Properties predicted by machine learning for real and hypothetical materials (not first-principles results)

* amorphous Al71La18Hf7Y4 oxynitride with 8% N: ML-r²SCAN with HSE06's shift (remark: a learned potential made the glass; this method failed a lab check) predicted Tauc-plot optical bandgap 5.26 eV
* SrCaP₂ (P-62m), Ge_P center: ML-HSE06 (remark: further charges may be stable) (0/-) CTL above the VBM 0.55 eV
* Ti₂SiN₄ (Fd-3m), (311) face: ML-r²SCAN surface energy γ 1.72 J m⁻²
* NdBO2Se (Cmc21), Se vacancy: ML-HSE06 (remark: further charges may be stable; 4f levels left out) (+/0) CTL above the VBM 2.52 eV
* BaLaAgS₃ (P-3m1), temperature: 300: ML-r²SCAN average lattice thermal conductivity κL at 300 K without isotope scattering (Boltzmann transport equation, r2SCAN) 1.45 W m-1 K-1
* TlClO₃ (thallous chlorate) (P2₁/m), (001) face: ML-r²SCAN VBM depth below vacuum 6.50 eV
* a-Ti₀.₆₉Zn₀.₀₆N₀.₂₅: ML-r²SCAN (remark: a learned potential made the glass) dens. 4.88 g/cm³
* LaRh₂In₂ (P4/nmm): ML-r²SCAN ΔHf -0.67 eV atom⁻¹
* Ca₂HfO₂S₂ (C2/m), (111) face, from the bulk band edges: ML-r²SCAN VBM depth below vacuum 5.35 eV
* CeTi4N6 (Cmcm), (110) surface: ML-RPBE carbon adsorption energy calculated with the RPBE functional 2.90 eV
* AgZn₃InS₅ (P1), Ga_Zn center: ML-HSE06 (remark: further charges may be stable) (+/0) CTL above the VBM 2.40 eV
* Mo(110)/Bi₂O₃(010) interface: ML-r²SCAN+rVV10 (remark: this method failed a lab check) interfacial work of separation 1.88 J m⁻²
* Sc5MgAg4 (P4/m), (210) surface: ML-r²SCAN surface energy γ 1.33 J m⁻²
* a-Ti₀.₆Ni₀.₄O₁.₆ on top of 4H-SiC: ML-r²SCAN with hybrid band edges (remark: a learned potential made the glass; this method failed a lab check) barrier height for electrons going from the semiconductor to the insulator -0.22 eV
* SrZn3Cu2F14 (R-3m): ML-r²SCAN hole effective mass 4.1 m_0
* NiCr₃(PS₄)₄ (Pm): ML-HSE06 predicted band gap 0.76 eV